Estimates from a network trained on simulations for possibly hypothetical materials (not simulated directly):

With ML-r2SCAN meta-GGA, we obtain for hexagonal Ca3Nb4V2Rh6 (P63/m, no. 176) a density of states at the Fermi level with spin-orbit coupling of 0.640 per eV per atom.
Calculations on orthorhombic NbCoRhGa (Pmmm, no. 47) with ML-r2SCAN meta-GGA yield a density of states at the Fermi level with spin-orbit coupling of 0.298 per eV per atom.